Task: estimate the ML-r²SCAN+rVV10 result for the neutral point defect V<sub>Zn</sub> in Zn<sub>9</sub>Hg<sub>3</sub>Te<sub>4</sub>S<sub>8</sub> [P-1, triclinic] (Zn-rich regime).
Answer: energy of formation 2.54 eV

Task: estimate the ML-r²SCAN+rVV10 with HSE06 band edges result for LaGaO<sub>3</sub> (010) with a Ni (111) overlayer.
Answer: Schottky barrier to the conduction band 2.88 eV

Task: estimate the ML-r2SCAN meta-GGA result for a-In<sub>17</sub>Zn<sub>13.9</sub>Ga<sub>8.7</sub>Mg<sub>3.9</sub>O<sub>56.4</sub> (remark: a learned potential made the glass).
Answer: static relative permittivity ε<sub>r</sub> 13.8

Q: What does ML-r2SCAN meta-GGA give for Lu2Fe3O7 [P63/mmc]?
A: The formation energy from the elements is -2.47 eV per atom.

Q: What does ML-r²SCAN with HSE06's shift give for amorphous Si64Ga26Ba5Na5 oxide (remark: a learned potential made the glass; this method failed a lab check)?
A: The predicted Tauc band gap is 5.27 eV.

Q: What does ML-r2SCAN meta-GGA give for the a-SiO<sub>2</sub>/a-HfO<sub>2</sub> heterostructure with a ternary oxide interlayer of 75 cation% Sn and 25 cation% Ce (remark: a learned potential made the glass; this method failed a lab check; the HfO2 is largely crystalline)?
A: The shift in threshold voltage is -0.168 V.

Q: What does ML-HSE06 + SOC give for In0.875Ga0.125As0.8125Sb0.1875/AlSb on Cd0.0625Mg0.9375Se(110) (remark: this method failed a lab check)?
A: The ΔE<sub>v</sub> (first layer relative to the second layer) is -0.06 eV.

Q: What does ML-r2SCAN meta-GGA give for the (111) surface of Nb4Si3 [I-43d]?
A: The E<sub>vac</sub> − E<sub>F</sub> is 4.16 eV.

Q: What does ML-r²SCAN+rVV10 with HSE06 band edges give for La<sub>2</sub>SiO<sub>5</sub> (−101) with a Ga (010) overlayer?
A: The Schottky barrier to the conduction band is 2.64 eV.

Task: estimate the ML-r²SCAN+rVV10 with HSE06 band edges result for Pm-3m SrTiO3(110) on Pnma LaYO3(110).
Answer: ΔE<sub>v</sub> (film relative to the substrate) -0.15 eV

Q: What does ML-r²SCAN+rVV10 with HSE06 band edges give for Pd(111) on CaWO4(112) (scheelite structure)?
A: The Schottky barrier to the conduction band is 2.00 eV.

Q: What does ML-r²SCAN+rVV10 give for a-Si<sub>25.2</sub>Bi<sub>7.3</sub>La<sub>2.4</sub>O<sub>65</sub> (remark: a learned potential made the glass)?
A: The modulus of elasticity is 58 GPa.

Q: What does ML-r²SCAN+rVV10 give for a (11-1)-oriented surface of Sr<sub>2</sub>GeP<sub>2</sub> [P2<sub>1</sub>/c, monoclinic] (from the bulk band edges)?
A: The ionization potential (IP) is 3.36 eV.

Task: estimate the ML-r²SCAN+rVV10 result for Zn<sub>4</sub>Cd<sub>2</sub>InSb<sub>4</sub>At<sub>2</sub>I [P-1, triclinic].
Answer: compression modulus 31.1 GPa

Task: estimate the ML-r2SCAN meta-GGA result for La<sub>3</sub>AlO<sub>4</sub>Se<sub>3</sub> [Amm2, orthorhombic].
Answer: electron effective mass 0.31 m₀

Task: estimate the ML-HSE06 hybrid DFT result for a-SiTeSe (atomic ratio Si:Te:Se = 9:12:79) (remark: a learned potential made the glass).
Answer: predicted bandgap without tail states 2.00 eV

Task: estimate the ML-r²SCAN with HSE06's shift result for a-B<sub>18.2</sub>P<sub>8.4</sub>Si<sub>8.4</sub>O<sub>65</sub> (remark: a learned potential made the glass; this method failed a lab check).
Answer: predicted Tauc band gap 7.74 eV

Task: estimate the ML-HSE06 hybrid DFT result for Na<sub>3</sub>Lu(BO<sub>3</sub>)<sub>2</sub> [P2<sub>1</sub>/c, monoclinic].
Answer: predicted band gap 5.42 eV

Task: estimate the ML-r²SCAN+rVV10 result for a-Al<sub>22.4</sub>Y<sub>7.2</sub>Mg<sub>6.3</sub>Si<sub>6.3</sub>O<sub>46.8</sub>N<sub>11</sub> (remark: a learned potential made the glass).
Answer: modulus of elasticity 136 GPa

Task: estimate the ML-r²SCAN+D3 result for a-GaTe (atomic ratio Ga:Te = 17:83) (remark: a learned potential made the glass).
Answer: predicted bandgap without tail states 0.90 eV

Task: estimate the ML-r²SCAN with HSE06 band edges result for the point defect Ni<sub>Li</sub> in Li<sub>3</sub>Mg<sub>2</sub>RuO<sub>6</sub> [C2/m, monoclinic] (growth conditions giving the lowest defect formation energy) (remark: further charges may be stable).
Answer: E<sub>form</sub> (E<sub>F</sub> at midgap) 0.05 eV

Q: What does ML-r²SCAN+rVV10 with HSE06 band edges give for single-layer PtSe<sub>2</sub> on a HfTe<sub>2</sub> electrode (remark: this method failed a lab check)?
A: The Schottky barrier to the conduction band is 0.80 eV.

Task: estimate the ML-r²SCAN+U and HSE06 result for BaAlNiB<sub>3</sub>O<sub>8</sub> [R3, rhombohedral].
Answer: ε<sub>inf</sub> 2.92

Task: estimate the ML model of a dielectric-dependent hybrid + SOC result for the BaTi<sub>0.5</sub>Zr<sub>0.5</sub>O<sub>3</sub>/BaTiO<sub>3</sub> heterojunction on a (001) PbZr<sub>0.25</sub>Ti<sub>0.75</sub>O<sub>3</sub> substrate (remark: this method failed a lab check).
Answer: ΔE<sub>c</sub> (second layer relative to the first layer) -0.55 eV

Task: estimate the ML-r²SCAN+rVV10 result for a-Ge<sub>19.7</sub>Si<sub>8.3</sub>Ti<sub>5.3</sub>O<sub>66.7</sub> (remark: a learned potential made the glass).
Answer: ΔE<sub>f</sub> -2.27 eV per atom

Task: estimate the ML-r2SCAN meta-GGA result for a-Si<sub>14</sub>Ta<sub>10.3</sub>Al<sub>9.9</sub>O<sub>59.8</sub>N<sub>5.9</sub> (remark: a learned potential made the glass).
Answer: formation energy E<sub>f</sub> -2.77 eV per atom

Q: What does ML-r2SCAN meta-GGA give for Sr<sub>2</sub>Cd<sub>3</sub>Te<sub>4</sub>Br<sub>2</sub> [Pm, monoclinic] (remark: without LO-TO splitting)?
A: The highest phonon wavenumber at q = 0 (without LO–TO splitting) is 180 cm^-1.

Q: What does ML-HSE06 hybrid DFT give for Rb<sub>2</sub>BeO<sub>2</sub> [C2/m, monoclinic]?
A: The predicted band gap is 4.08 eV.

Q: What does ML-r2SCAN meta-GGA give for Eu on Ga2AsSb(001)?
A: The energy per unit interface area is -3.21 J/m^2.

Q: What does ML-r2SCAN meta-GGA give for a (113)-oriented surface of Ba<sub>3</sub>Zn<sub>2</sub>O<sub>5</sub> [Fmm2, orthorhombic] (from the bulk band edges)?
A: The ionization potential (IP) is 3.54 eV.

Q: What does ML-RPBE give for a (10-11)-oriented surface of Y<sub>3</sub>CuPdS<sub>6</sub> [R-3, rhombohedral]?
A: The ΔE_H (RPBE) is -0.12 eV.

Q: What does ML-r²SCAN with HSE06 band edges give for TaV<sub>2</sub>/c-BN (110) (remark: this method failed a lab check)?
A: The Schottky barrier to the conduction band is 3.15 eV.